Estimated by a model fitted to DFT

| formula | system | theory | remark | transition level above valence band (+3/+2) [eV] |
|---|---|---|---|---|
| monoclinic HfO2 | substitutional P on the Hf site immediately neighbouring B substituting for Hf | ML-HSE06 | shallow levels aren't counted | 0.14 |